Approximate values from a learned model for possibly hypothetical materials:

Calculations on the (10-12) surface of CuNb3Se6 [P63/mcm] with ML-r2SCAN yield a *CO adsorption energy ΔE from r2SCAN of -1.40 eV.